Rough figures, taken from calculations and perturbed at random

monoclinic hafnium(IV) oxide (P21/c), lutetium at the hafnium position paired with carbon at the oxygen position by approximate HSE06 hybrid DFT => binding energy of the complex (isolated defects minus complex) for (C_O-Lu_Hf) (q = -3) from C_O (q = -2) + Lu_Hf (q = -1) -0.63 eV
CuAu-I ordered In0.5Ga0.5As (P-4m2), hydrogen interstitial paired with tin at the indium position, an ordered alloy by approximate HSE06 hybrid DFT => binding energy of the complex (isolated defects minus complex) for (Sn_In-H_i) (q = +2) from Sn_In (q = +1) + H_i (q = +1) -0.88 eV